# Machine-learning estimates for materials that may not exist

Ta2Co3Ru3 (P4_2/nmc, #137)
functional: ML-r2SCAN
density of electronic states at ε_F: 0.8 per eV per atom

LaIrO3 (Pnma, #62)
functional: ML-r2SCAN
electronic polarizability volume: 10 Å³ per formula unit

lanthanum oxynitrate (Pmmn, #59)
functional: ML-r2SCAN
max. phonon frequency: 1659 cm⁻¹

CoFeO3 (P1)
functional: ML-r2SCAN+U
E(VB) − E(VB−1) in the spin channel of the valence-band maximum: 0.07 eV

Hg2As3I (C2/c, #15)
functional: ML-r2SCAN+rVV10
constant-volume specific heat capacity at 298 K: 0.19 J/g·K

La2Ni3RhAs4 (P-4m2, #115)
functional: ML-r2SCAN
interband part of Im ε(ω) at a photon energy of 5 eV: 9

Gd2Ti2InAu (P2/c, #13)
functional: ML-r2SCAN
elastic stiffness C13: 53 GPa

Ba8Ag2AuN (P2/m, #10)
functional: ML-r2SCAN
lowest plasmon frequency: 6 eV

amorphous Ga25As20Ge14Se41
functional: ML-r2SCAN+rVV10
remark: a learned potential made the glass
mean coordination number ⟨r⟩: 3

Mg2Zr12CoRh9 (I4_1/amd, #141)
functional: ML-r2SCAN
elastic stiffness C13: 109 GPa

BaCu2BiP (P4/nmm)
functional: ML-r2SCAN+rVV10
Poisson's coefficient ν: 0.29

Li3WCu3P4 (P-43m, #215)
functional: ML-r2SCAN+rVV10
magnetization M: 0.00 μB/atom